ML estimates for materials that may not exist (not simulated directly).

an ML model of a dielectric-dependent hybrid + SOC gives CaSnO3/La0.5Y0.5InO3 on SrHf0.25Ti0.75O3(001) (remark: this method failed a lab check) a hole barrier from the first layer into the second of -1.01 eV.